{"formula": "amorphous Ge0.8Hf0.2O1.22N0.52 gate dielectric on GaN", "xc": "ML-r2SCAN with hybrid band edges", "remark": "a learned potential made the glass; this method failed a lab check", "electron injection barrier [eV]": 0.93}
{"formula": "amorphous Zr0.4Hf0.6O2 gate dielectric on Ge7Sn", "xc": "ML-r2SCAN with hybrid band edges", "remark": "a learned potential made the glass; this method failed a lab check", "electron injection barrier [eV]": 2.83}
{"formula": "amorphous Hf0.6Al0.4O1.8 gate dielectric on Ge", "xc": "ML-r2SCAN with hybrid band edges", "remark": "a learned potential made the glass; this method failed a lab check", "electron injection barrier [eV]": 2.87}
{"formula": "amorphous La0.6Si0.4O1.7 on GaN", "xc": "ML-r2SCAN with hybrid band edges", "remark": "a learned potential made the glass; this method failed a lab check", "electron injection barrier [eV]": 2.56}
{"formula": "amorphous ScAs0.39O0.91 gate dielectric on 4H-SiC", "xc": "ML-r2SCAN with hybrid band edges", "remark": "a learned potential made the glass; this method failed a lab check", "electron injection barrier [eV]": 0.06}
{"formula": "amorphous Si0.9Dy0.1O1.95 on monolayer MoS2", "xc": "ML-r2SCAN with hybrid band edges", "remark": "a learned potential made the glass; this method failed a lab check; 4f levels left out", "electron injection barrier [eV]": 2.95}
{"formula": "amorphous Nb0.8Sc0.2O2.3 gate dielectric on 4H-SiC", "xc": "ML-r2SCAN with hybrid band edges", "remark": "a learned potential made the glass; this method failed a lab check", "electron injection barrier [eV]": -0.15}
{"formula": "amorphous Al0.9Ho0.1O1.29N0.14 on GaN", "xc": "ML-r2SCAN with hybrid band edges", "remark": "a learned potential made the glass; this method failed a lab check; 4f levels left out", "electron injection barrier [eV]": 2.25}
{"formula": "amorphous MgTiO3 gate dielectric on single-layer MoS2", "xc": "ML-r2SCAN with hybrid band edges", "remark": "a learned potential made the glass; this method failed a lab check", "electron injection barrier [eV]": 1.80}
{"formula": "amorphous Sr0.7Zr0.3O1.3 gate dielectric on GaN", "xc": "ML-r2SCAN with hybrid band edges", "remark": "a learned potential made the glass; this method failed a lab check", "electron injection barrier [eV]": 1.55}
{"formula": "amorphous Al0.8B0.2O1.5 gate dielectric on GaSb", "xc": "ML-r2SCAN with hybrid band edges", "remark": "a learned potential made the glass; this method failed a lab check", "electron injection barrier [eV]": 2.74}
{"formula": "amorphous Sc0.6P0.4O1.16N0.5 gate dielectric on GaN", "xc": "ML-r2SCAN with hybrid band edges", "remark": "a learned potential made the glass; this method failed a lab check", "electron injection barrier [eV]": 2.38}
{"formula": "amorphous Ta0.9Lu0.1Se2.4 gate dielectric on Ge", "xc": "ML-r2SCAN with hybrid band edges", "remark": "a learned potential made the glass; this method failed a lab check", "electron injection barrier [eV]": 1.37}
{"formula": "amorphous Sc0.6Ca0.4O1.3 on GaN", "xc": "ML-r2SCAN with hybrid band edges", "remark": "a learned potential made the glass; this method failed a lab check", "electron injection barrier [eV]": 1.67}
{"formula": "amorphous Hf0.6Sc0.4O1.31N0.33 gate dielectric on 4H-SiC", "xc": "ML-r2SCAN with hybrid band edges", "remark": "a learned potential made the glass; this method failed a lab check", "electron injection barrier [eV]": 0.29}
{"formula": "amorphous Sr0.7Ge0.3O1.3 on GaN", "xc": "ML-r2SCAN with hybrid band edges", "remark": "a learned potential made the glass; this method failed a lab check", "electron injection barrier [eV]": 1.40}
{"formula": "amorphous TmPrO3 gate dielectric on AlGaAs2", "xc": "ML-r2SCAN with hybrid band edges", "remark": "a learned potential made the glass; this method failed a lab check; 4f levels left out", "electron injection barrier [eV]": 1.19}
{"formula": "amorphous Si0.8Tb0.2O1.16N0.5 gate dielectric on 4H-SiC", "xc": "ML-r2SCAN with hybrid band edges", "remark": "a learned potential made the glass; this method failed a lab check; 4f levels left out", "electron injection barrier [eV]": 2.00}
{"formula": "amorphous Ta2O5 gate dielectric on Ge7Sn", "xc": "ML-r2SCAN with hybrid band edges", "remark": "a learned potential made the glass; this method failed a lab check", "electron injection barrier [eV]": 1.95}
{"formula": "amorphous Hf0.9Sc0.1O1.95 on 4H-SiC", "xc": "ML-r2SCAN with hybrid band edges", "remark": "a learned potential made the glass; this method failed a lab check", "electron injection barrier [eV]": 0.86}
{"formula": "amorphous Si1O1.45P0.36 on GaN", "xc": "ML-r2SCAN with hybrid band edges", "remark": "a learned potential made the glass; this method failed a lab check", "electron injection barrier [eV]": 3.74}
{"formula": "amorphous Hf0.1Ge0.9O2 gate dielectric on GaP", "xc": "ML-r2SCAN with hybrid band edges", "remark": "a learned potential made the glass; this method failed a lab check", "electron injection barrier [eV]": 0.60}
{"formula": "amorphous HfN0.52O1.22 gate dielectric on GaP", "xc": "ML-r2SCAN with hybrid band edges", "remark": "a learned potential made the glass; this method failed a lab check", "electron injection barrier [eV]": 0.87}
{"formula": "amorphous Al0.9La0.1O1.05N0.26 on monolayer WS2", "xc": "ML-r2SCAN with hybrid band edges", "remark": "a learned potential made the glass; this method failed a lab check", "electron injection barrier [eV]": 2.09}
{"formula": "amorphous Al0.5Ti0.5O1.07N0.46 gate dielectric on 4H-SiC", "xc": "ML-r2SCAN with hybrid band edges", "remark": "a learned potential made the glass; this method failed a lab check", "electron injection barrier [eV]": -0.46}
{"formula": "amorphous Ti0.6Al0.4O1.8 gate dielectric on InGaAs2", "xc": "ML-r2SCAN with hybrid band edges", "remark": "a learned potential made the glass; this method failed a lab check", "electron injection barrier [eV]": 1.80}
{"formula": "amorphous Sc0.7N0.3O1.5 gate dielectric on single-layer WS2", "xc": "ML-r2SCAN with hybrid band edges", "remark": "a learned potential made the glass; this method failed a lab check", "electron injection barrier [eV]": 1.53}
{"formula": "amorphous Sc0.7La0.3O1.5 gate dielectric on InAlAs2", "xc": "ML-r2SCAN with hybrid band edges", "remark": "a learned potential made the glass; this method failed a lab check", "electron injection barrier [eV]": 1.87}
{"formula": "amorphous Si0.9Y0.1O1.67N0.19 gate dielectric on 3C-SiC", "xc": "ML-r2SCAN with hybrid band edges", "remark": "a learned potential made the glass; this method failed a lab check", "electron injection barrier [eV]": 3.49}
{"formula": "amorphous P0.8Al0.2O1.5 gate dielectric on 4H-SiC", "xc": "ML-r2SCAN with hybrid band edges", "remark": "a learned potential made the glass; this method failed a lab check", "electron injection barrier [eV]": 3.78}
{"formula": "amorphous Zn0.6Sm0.4O1.2 on GaN", "xc": "ML-r2SCAN with hybrid band edges", "remark": "a learned potential made the glass; this method failed a lab check; 4f levels left out", "electron injection barrier [eV]": 0.18}
{"formula": "amorphous La0.8B0.2O1.5 gate dielectric on GaN", "xc": "ML-r2SCAN with hybrid band edges", "remark": "a learned potential made the glass; this method failed a lab check", "electron injection barrier [eV]": 2.00}